ML-DFT-r2SCAN predicts that a (10-10)-oriented surface of ZnZr2C (space group P63/mmc) has an energy of oxygen adsorption with the regularized-restored SCAN (r²SCAN) functional of -2.78 eV.
ML-DFT-r2SCAN gives a (0001)-oriented surface of GeSb4Se7 (space group P-3m1) a r2SCAN-calculated adsorption energy E_ads for OH of 1.15 eV.
an ML model of the study of adsorption in HSE06 (starting from r²SCAN's structures) predicts that a (103)-oriented surface of W3GaIn2N9 (space group I-4) has an energy of hydrogen adsorption with the Heyd–Scuseria–Ernzerhof (HSE06) functional of -1.31 eV.
ML-RPBE gives a (113)-oriented surface of AuCo3Sc4 (space group P4/mmm) a N adsorption energy (RPBE) of -1.81 eV.
ML-RPBE predicts that a (001)-oriented surface of AsOsIr2 (space group Cmcm) has a N adsorption energy (RPBE) of -0.11 eV.
an ML model of the study of adsorption in HSE06+D4 (starting from r²SCAN's structures) gives the (100) surface of K2ZnSnO4 (space group I-4) a HSE06-D4 adsorption energy of OH of 0.95 eV.
ML-RPBE predicts that a (010)-oriented surface of V2CrScO8 (space group Imm2) has a H adsorption energy (RPBE) of -0.57 eV.
ML-RPBE gives a (103)-oriented surface of Ni2CuFe (space group P4/mmm) a H adsorption energy (RPBE) of -0.44 eV.
ML-RPBE gives the (001) surface of Mg2Ir2Sn (space group Immm) a C adsorption energy (RPBE) of 3.07 eV.
an ML model of the study of adsorption in HSE06+D4 (starting from r²SCAN+rVV10's structures) predicts that the (20-1) surface of CaYZnSbTe2 (space group Cm) has a HSE06-D4 adsorption energy of CO of -0.64 eV.
ML-DFT-r2SCAN gives a (116)-oriented surface of CoCrBaP2 (space group I-4m2) a r2SCAN-calculated adsorption energy E_ads for H2O of -0.90 eV.
ML-RPBE gives the (12-1) surface of AgCuSe4 (space group P2/c) a H adsorption energy (RPBE) of 0.11 eV.
an ML model of the study of adsorption in HSE06 (starting from r²SCAN's structures) gives a (001)-oriented surface of MgB2S4 (space group P21/c) an energy of sulfur adsorption with the Heyd–Scuseria–Ernzerhof (HSE06) functional of 0.91 eV.
ML-DFT-r2SCAN gives a (110)-oriented surface of Cu7CaO12 (space group Im-3) an energy of nitrogen adsorption with the regularized-restored SCAN (r²SCAN) functional of 1.05 eV.
ML-RPBE predicts that a (110)-oriented surface of AgPtLa6 (space group I4/mmm) has an O adsorption energy (RPBE) of -2.96 eV.
ML-DFT-r2SCAN gives a (102)-oriented surface of ZrAl2MgN4 (space group I-42m) an energy of fluorine adsorption with the regularized-restored SCAN (r²SCAN) functional of -1.47 eV.
ML-RPBE gives a (130)-oriented surface of Lu4NiO6 (space group Cmcm) a N adsorption energy (RPBE) of 0.13 eV.
ML-RPBE predicts that a (210)-oriented surface of AlPdMg (space group Pnma) has a RPBE adsorption energy of OOH of 2.30 eV.
ML-RPBE gives the (110) surface of ZrSi15C16 (space group I-43m) an O adsorption energy (RPBE) of -0.40 eV.
ML-RPBE predicts that a (11-20)-oriented surface of SnMn4Sb3 (space group P63/mmc) has a RPBE adsorption energy of OH of -0.72 eV.
ML-RPBE predicts that the (211) surface of Ti2Ir (space group I4/mmm) has a RPBE adsorption energy of CO of -2.51 eV.
ML-RPBE gives a (010)-oriented surface of In2Sc2N (space group Pbca) a S adsorption energy (RPBE) of -1.47 eV.
an ML model of the study of adsorption in HSE06 (starting from r²SCAN's structures) gives the (20-1) surface of Ir5Rh6Cu4 (space group C2/m) an energy of oxygen adsorption with the Heyd–Scuseria–Ernzerhof (HSE06) functional of 0.42 eV.
ML-RPBE predicts that a (100)-oriented surface of Co5FeGe2 (space group P4/mmm) has a H adsorption energy (RPBE) of -0.56 eV.